Rough figures, taken from calculations and perturbed at random.

The approximate r²SCAN functional places the change in the band offsets of In0.5Al0.5As relative to InP for Sc in place of Al or In at the interface of In0.5Al0.5As on InP(001) (1.43×10¹⁴ per cm²) at 0.00 eV.
The approximate HSE06 value of the shift in band alignment of Si0.5Ge0.5 with respect to silicon for the O interstitial at the interface between Si0.5Ge0.5 and the Si(001) substrate (impurity sheet density 1.69×10¹⁴ cm⁻²) (remark: the alloy is an ordered stand-in) is about 0.08 eV.
For C_Ge or C_Si at the Si0.5Ge0.5/Si(001) interface (impurity sheet density 1.69×10¹⁴ cm⁻²) (remark: the alloy is an ordered stand-in), approximate r²SCAN gives the shift in band alignment of Si0.5Ge0.5 with respect to silicon as 0.0 eV.
Approximate r²SCAN puts the shift in band alignment of Si0.5Ge0.5 with respect to silicon for the O interstitial at the interface between Si0.5Ge0.5 and the Si(111) substrate (impurity sheet density 0.65×10¹⁴ cm⁻²) (remark: the alloy is an ordered stand-in) at -0.03 eV.
The value we adopt for the approximate r²SCAN change in the band offsets of In0.5Al0.5As relative to In0.5Ga0.5As of substitutional B on the Al, Ga or In site at the In0.5Al0.5As/In0.5Ga0.5As(001) heterointerface (impurity sheet density 1.44×10¹⁴ cm⁻²) is about 0.00 eV.
Applied to Sc incorporated on Ga or In sites at the In0.5Ga0.5P/GaAs(001) heterojunction interface (impurity sheet density 0.78×10¹⁴ cm⁻²), approximate r²SCAN gives the change in the band offsets of In0.5Ga0.5P relative to GaAs as 0.01 eV.
The short answer is that the approximate r²SCAN shift in band alignment of Si0.5Ge0.5 with respect to silicon for the O interstitial at the interface between Si0.5Ge0.5 and the Si(001) substrate (impurity sheet density 1.69×10¹⁴ cm⁻²) (remark: the alloy is an ordered stand-in) is about 0.0 eV.
Using approximate r²SCAN, we find that the change in the band offsets of InAs relative to GaSb for interfacial Ga-site Al in the InAs/GaSb(001) heterostructure (impurity sheet density 1.33×10¹⁴ cm⁻²) is about 0.02 eV.
The predicted change in the band offsets of In0.5Al0.5P relative to In0.5Ga0.5P for substitutional B on the Al, Ga or In site at the In0.5Al0.5P/In0.5Ga0.5P(001) heterointerface (impurity sheet density 0.78×10¹⁴ cm⁻²), using approximate r²SCAN, is about 0.0 eV.
For reference, the approximate HSE06 change in the band offsets of AlAs relative to GaAs for Sc incorporated on Al or Ga sites at the AlAs/GaAs(001) heterojunction interface (impurity sheet density 1.56×10¹⁴ cm⁻²) is 0.04 eV.
Checked the approximate HSE06 change in the band offsets of Al0.25Ga0.75N relative to GaN for interfacial N-site As in the Al0.25Ga0.75N/GaN(0001) heterostructure (impurity sheet density 2.85×10¹⁴ cm⁻²) and got -0.19 eV.
